Learned estimates of DFT results for real and hypothetical materials

Crystal	Symmetry	Case	Functional	Remark	Result
CaIn2Te4	Cccm	Zn in an interstitial position, in the growth that favours it most	ML-r²SCAN+rVV10 with HSE06 band edges	further charges may be stable	midgap formation energy 0.9 eV
LiNbO3	R3c	interstitial Nb, in the growth that favours it most	ML-r²SCAN with HSE06 band edges	further charges may be stable	midgap formation energy -2.6 eV
CsSb(PO4)2	P-3	H in an interstitial position, in the growth that favours it most	ML-r²SCAN with HSE06 band edges	further charges may be stable	midgap formation energy 0.5 eV
ZrSnS3	Pnma	Li atom occupying a Sn lattice site, in the growth that favours it most	ML-r²SCAN+rVV10 with HSE06 band edges	further charges may be stable	midgap formation energy 0.6 eV
Cu2InAlTe4	I-42m	Pt atom occupying a Cu lattice site, in the growth that favours it most	ML-r²SCAN+rVV10 with HSE06 band edges	further charges may be stable	midgap formation energy 1.9 eV
hexagonal perovskite Ba5Ta4O15	-	Ti atom occupying a Ta lattice site, in the growth that favours it most	ML-r²SCAN with HSE06 band edges	further charges may be stable	midgap formation energy -0.2 eV
HfTiO4 (hafnium titanate)	I41/a	Dy atom occupying a Hf lattice site, in the growth that favours it most	ML-r²SCAN with HSE06 band edges	further charges may be stable	midgap formation energy 0.0 eV
PtTe	P42/mmc	Sb on Te's site, in the growth that favours it most	ML-r²SCAN with HSE06 band edges	further charges may be stable	midgap formation energy 0.7 eV
CaTiTeO6	P312	Sr on Te's site, in the growth that favours it most	ML-r²SCAN with HSE06 band edges	further charges may be stable	midgap formation energy 6.0 eV
NaHf2(AsO4)3	R-3c	Ni on Na's site, in the growth that favours it most	ML-r²SCAN with HSE06 band edges	further charges may be stable	midgap formation energy 1.5 eV
Cu2GaBiO4	P-3m1	O-site vacancy, in the growth that favours it most	ML-r²SCAN with HSE06 band edges	further charges may be stable	midgap formation energy 2.1 eV
SnGeO4	Cmmm	Bi on Ge's site, in the growth that favours it most	ML-r²SCAN with HSE06 band edges	further charges may be stable	midgap formation energy 1.8 eV
BaSr4Au2O8	I4/mmm	Na atom occupying a Sr lattice site, in the growth that favours it most	ML-r²SCAN with HSE06 band edges	further charges may be stable	midgap formation energy 0.5 eV
CaTiO3 (calcium titanate)	Pnma	H in an interstitial position	an ML model of the study of a defect (r²SCAN, against HSE06's band edges)	further charges may be stable	defect formation energy E_f (EF at midgap, most favorable chemical potentials) 0.1 eV
Bi2P4O13	C2/c	Cl atom occupying an O lattice site, in the growth that favours it most	ML-r²SCAN with HSE06 band edges	further charges may be stable	midgap formation energy 1.3 eV
Ge4TeSe3	R3m	Li in an interstitial position, in the growth that favours it most	ML-r²SCAN+rVV10 with HSE06 band edges	further charges may be stable	midgap formation energy 1.2 eV
C4H4I2	P-1	B atom occupying a C lattice site	an ML model of the study of a defect (r²SCAN+rVV10, against HSE06's band edges)	further charges may be stable	defect formation energy E_f (EF at midgap, most favorable chemical potentials) 1.1 eV
LaBiZnO4	Pc	O-site vacancy, in the growth that favours it most	ML-r²SCAN with HSE06 band edges	further charges may be stable	midgap formation energy 0.8 eV
Ca2In3GaTe8	C2/m	interstitial Te, in the growth that favours it most	ML-r²SCAN with HSE06 band edges	further charges may be stable	midgap formation energy 0.9 eV
Mg2Ge2Sb3P	I-42d	Bi on Ge's site, in the growth that favours it most	ML-r²SCAN with HSE06 band edges	further charges may be stable	midgap formation energy 1.1 eV
Ba2As2O7	Cmc21	interstitial Ba, in the growth that favours it most	ML-r²SCAN with HSE06 band edges	further charges may be stable	midgap formation energy 2.8 eV
Al2AsP	P-4m2	H in an interstitial position, in the growth that favours it most	ML-r²SCAN with HSE06 band edges	further charges may be stable	midgap formation energy 1.9 eV
ZnBe2Te3	P63mc	Te vacancy, in the growth that favours it most	ML-r²SCAN+rVV10 with HSE06 band edges	further charges may be stable	midgap formation energy 2.5 eV
SrIn2O4 (strontium indate)	P21/m	Sr on the In site, in the growth that favours it most	ML-r²SCAN with HSE06 band edges	further charges may be stable	midgap formation energy 1.4 eV